A fitted model's guesses for real and hypothetical materials

compound; space group; theory; m_e* [m_e]
scandium actinium fluoride Sc7AcF12; R3; ML-r²SCAN; 2.9